Machine-learning estimates, not calculations

1. SiC (F-43m), Ba migration by the interstitial mechanism, 3C, charge +2: estimated r²SCAN migration barrier 2.36 eV